Machine-learning estimates, not calculations

When sulfur substituting for oxygen neighboring silver substituting for aluminum in rhombohedral LaAlO₃ is calculated with ML-estimated HSE06, the binding energy (positive if they attract) (between neutral defects) is 2.16 eV.
When a selenium substitutional neighboring a magnesium substitutional in cubic diamond (C) is calculated with estimated HSE06, the binding energy (positive if they attract) (Mg_C(-1) + Se_C(+1) → Mg_C–Se_C(0)) is 5.45 eV.
We ran ML-HSE06 on sodium substituting for hafnium neighboring carbon substituting for oxygen in monoclinic HfO₂ [P2₁/c] and found that its binding energy (positive if they attract) (C_O(+3) + Na_Hf(-3) → C_O–Na_Hf(0)) is 3.27 eV.
When silicon substituting for oxygen neighboring silicon substituting for oxygen in A-La₂O₃ is calculated with surrogate HSE06 (remark: shallow levels aren't counted), the transition level above valence band (+8/+6) is 1.42 eV.